# Values estimated by a neural network for materials that may not exist (not simulated directly)

* Na3Al2Ga7Au12 (P1): ML-r2SCAN+rVV10 formation energy from the elements -0.3 eV/atom
* NpNbCr3CuP4 (R3), Np and Cr on each other's sites, charge: 0: ML-r2SCAN meta-GGA formation energy of a close antisite pair 2.1 eV
* LuZrO3F (10-17) (R-3m), from the bulk band edges: ML-HSE06 hybrid DFT valence band maximum below the vacuum level 7.6 eV
* rock salt-structured NaF (001)–Sn (100) interface: ML-r2SCAN+rVV10 with HSE06 band edges n-type barrier height 4.2 eV